Estimates, from a fitted model

Answer: the room-temperature ML-estimated Young modulus of K4MoO5 is 31.0 GPa.
Answer: the room-temperature ML-estimated Young modulus of C6H5.99Sc0.01 is 11.7 GPa.